# ML estimates

barium hexaselenohypodiphosphate in P21/c, point defect N_Se, growth conditions most conducive to defect formation by ML-r2SCAN+rVV10 with HSE06 band edges (remark: further charges may be stable) → energy of formation for net charge +2 with the electron chemical potential at the VBM 2.34 eV